Machine-learning estimates, not calculations

estimated HSE06 gives P at a site normally held by O directly beside the I_O substitutional defect in monoclinic HfO2 (remark: shallow levels aren't counted) a location of ε(+4/+2) above the valence band edge of 2.13 eV.
surrogate HSE06 predicts that interstitially diffusing Ti in charge state +1 in 4H-SiC has a migration barrier of 2.98 eV.